Estimated by a model fitted to DFT

gold(111) (Fm-3m)/NbIr(110) (P4/mmm); surrogate r2SCAN+rVV10; work of separation (WoS): 3.5 J/m²
AuZn(110) (Pm-3m)/Ca4As2O(001) (I4/mmm); surrogate r2SCAN+rVV10 (remark: this method failed a lab check: work of separation); work of separation (WoS): 1.25 J/m²
R-3m PtTe(0001) on P-3m1 CaCd2As2(0001); surrogate r2SCAN+rVV10 (remark: this method failed a lab check: work of separation); work of separation (WoS): 0.56 J/m²
lead chloride (001) (Pnma)/magnesium telluride (10-10) (P6_3mc); surrogate r2SCAN+rVV10; work of separation (WoS): 0.71 J/m²
rubidium hydride (100) (Fm-3m)/iron trigallide (001) (P4_2/mnm); surrogate r2SCAN+rVV10; work of separation (WoS): 1.07 J/m²
B-terminated zirconium diboride (0001)/tantalum(110) interface; surrogate r2SCAN+rVV10 (remark: this method has passed no lab check, and failed one on pairs that react); interfacial cleavage energy: 7.47 J/m²
calcium fluoride (110)/lead(111) interface; surrogate r2SCAN+rVV10 (remark: this method failed a lab check: a work of adhesion's change between two substrates); interfacial cleavage energy: 0.33 J/m²
holmium oxide (100) (Ia-3)/rubidium hexachlorostannate (100) (Fm-3m); surrogate r2SCAN+rVV10; work of separation (WoS): 0.55 J/m²